Rough figures, taken from calculations and perturbed at random

[approximate HSE06] monoclinic hafnium oxide (space group P21/c, no. 14), oxygen monovacancy adjacent to magnesium incorporated on the hafnium sublattice: charge-state transition level (-/2-) referenced to the VBM = 4.65 eV